Predictions of a model fitted to DFT.

MnZr7O16 in P1 | ML-r2SCAN+U | magnetic transition temperature from mean-field theory (MFT) 5.2 K
TlRuCl6 in R-3m | ML-r2SCAN+rVV10 | magnetic transition temperature from mean-field theory (MFT) 116 K